NZP-type As3KO12Zr2 | ML-r2SCAN (remark: without LO-TO splitting) | highest zone-center phonon 1020 cm-1